Estimated by a model fitted to DFT

Task: estimate the ML-HSE06 result for arsenic replacing a carbon atom paired with substitutional chlorine on the carbon sublattice in 4H-SiC (P63mc).
Answer: binding energy for E_F pinned at mid-gap -1.02 eV

Task: estimate the ML-predicted HSE06 result for Cl on N's site next to P on Ga's site in wurtzite GaN.
Answer: binding energy (positive if they attract) (Cl_N(+2) + P_Ga(+2) → Cl_N–P_Ga(+4)) -1.93 eV

Q: What does ML-predicted HSE06 give for the Hf_i defect with the H_i defect as its nearest neighbour in m-HfO2?
A: The stabilization energy of the pair in H_i(-1) + Hf_i(+1) → H_i–Hf_i(0) is 1.16 eV.